Estimates for ideal, clean interfaces

Ga(010) on olivine-type BeAl2O4(100) / surrogate r²SCAN+rVV10 (remark: this method failed a lab check: a work of adhesion's change between two substrates) / work of separation 1.4 J/m²